# Approximate values from a learned model for known or invented materials (not calculations)

ML-r2SCAN with hybrid band edges predicts that the Ge7Sn/a-Ta0.7Sr0.3O2.05 interface (remark: a learned potential made the glass; this method failed a lab check) has a conduction-band offset ΔEc (Ta0.7Sr0.3O2.05 relative to Ge7Sn) of 2.51 eV.
ML-DFT (r2SCAN) gives the (001) surface plane of triclinic Y17Bi6InO36 (P1, triclinic) a surface formation energy of 0.94 J/m².
ML-r2SCAN+rVV10 gives Pm-3m Ca3PN(110) on P63/mmc MoTe2(0001) (remark: this method failed a lab check) a work of separation of 0.55 J/m².
ML-DFT (r2SCAN) gives the (131) surface plane of orthorhombic MgB4O7 (Cmcm, orthorhombic) (from the bulk band edges) an IP of 8.14 eV.
ML-DFT (r2SCAN) predicts that cubic Lu15W17 (Fm-3m, cubic) has an estimated electronic band gap of 0.00 eV.
ML-DFT (r2SCAN) predicts that orthorhombic DyMn4Si2 (Pnnm, orthorhombic) (remark: 4f levels left out) has an estimated electronic band gap of 0.00 eV.
ML-r2SCAN+rVV10 gives a-Bi-Se-Ag-As (33 at.% Se, 21 at.% Ag and 5 at.% As, balance Bi) (remark: a learned potential made the glass) a ΔEf of -0.10 eV atom⁻¹.
ML-r2SCAN with HSE06's shift gives amorphous Ge68Te23La9 oxide (remark: a learned potential made the glass; this method failed a lab check) an estimated Tauc bandgap Eg of 4.31 eV.